Machine-learning estimates, not calculations

Im-3m K(111) on Pmn21 Cu2HgSiS4(010) was studied in ML-predicted r²SCAN+rVV10 (remark: this method failed a lab check: work of separation), where its work of separation equals 0.88 J/m².
Within ML-predicted r²SCAN+rVV10, R-3m PtTe(0001) on a Fm-3m Cu(110) substrate is found to have a work of separation of 1.59 J/m².
P-3m1 ZrTe2(0001) on a Pnma BaCu2Se2(101) substrate was studied in ML-predicted r²SCAN+rVV10 (remark: this method failed a lab check: work of separation), where its work of separation equals 0.43 J/m².
P6/mmm TiB2(10-11) on a R-3m RbSmSe2(0001) substrate was studied in ML-predicted r²SCAN+rVV10 (remark: this method failed a lab check: work of separation), where its work of separation equals 0.41 J/m².